This document contains no calculations or measurements, only machine-learned estimates of what each named method would give. Some random noise has been added.

Based on ML-estimated HSE06 hybrid DFT, the binding energy of the complex (energy released on pairing) for neutral defects for the (Au_i–Hf_i) defect complex in 2H-WSe2 (#194) is estimated at 0.82 eV.
Within ML-estimated HSE06 hybrid DFT, the association energy (isolated defects minus complex) for neutral defects for Si-site Se paired with Ge-site Ru in zinc blende SiGe (alloy with ordered site occupancy) comes to 1.93 eV.
For an interface between NiGa and SiGe(110) containing B occupying one Si site (remark: an idealized interface), the segregation energy (best interface site versus semiconductor bulk, negative values favour pile-up) at the ML-estimated r2SCAN meta-GGA level of theory is 0.1 eV.
Using ML-estimated HSE06 hybrid DFT, we find that the binding energy (positive if they attract) (between neutral defects) for a vacancy of Ge next to Pd on Ge's site in diamond-cubic Ge (Fd-3m) is 1.7 eV.
Going by ML-estimated r2SCAN meta-GGA, the interface segregation energy (lowest-energy interface site minus semiconductor bulk site) for the Al interstitial at the interface that Si(111) forms with ScRu (remark: an idealized interface) should be about -2.27 eV.
